CsRb3Pt2O6 in P1 by ML-r2SCAN shifted to the HSE06 gap => n(0) 2.05
H2 Na2 O8 Si2 Sn1 in P1̄ by ML-r2SCAN shifted to the HSE06 gap => n(0) 1.594